According to ML-DFT (r2SCAN), the SrAu$_{4}$In$_{6}$ (001) surface (I$\bar{4}$2m, #121) has an electron work function of 3.96 eV. At the ML-DFT (r2SCAN) level, the a-SiO$_{2}$–Ni$_{3}$Ti interface (remark: a learned potential made the glass) shows a W$_{sep}$ (unrelaxed) of 1.20 J/m^2. According to ML-r2SCAN with hybrid band edges, amorphous Si0.6Be0.4O1.6 on InP (remark: a learned potential made the glass; this method failed a lab check) has a CBO (barrier for electrons) of 4.40 eV. At the ML-DFT (r2SCAN) level, SrCaMgF$_{6}$ (P$\bar{3}$1c, #163) shows a modulus of elasticity in shear of 28.4 GPa. According to ML-r2SCAN+rVV10 with HSE06 band edges, ZnSnP$_{2}$(101) covered by Cu(110) (remark: this method failed a lab check) has an E$_{c}$ − E$_{F}$ at the interface of 0.98 eV. At the ML-r2SCAN with HSE06 band edges level, the point defect N$_\text{O}$ in TlTaWO$_{6}$ (Fddd, #70) (remark: further charges may be stable) shows a (0/1−) thermodynamic transition level above the valence band edge of 1.06 eV. At the ML-DFT (r2SCAN) level, La$_{7}$Hf$_{3}$Sc$_{2}$S$_{6}$N$_{9}$ (I4/mmm, #139) shows a bulk modulus K of 118 GPa. According to ML-r2SCAN+rVV10 with HSE06 band edges, the trigonal La$_{2}$O$_{3}$(01$\bar{1}$1)/BaCu$_{2}$O$_{2}$(001) heterojunction has a valence band offset E$_{v}$(La$_{2}$O$_{3}$) − E$_{v}$(BaCu$_{2}$O$_{2}$) of -1.41 eV.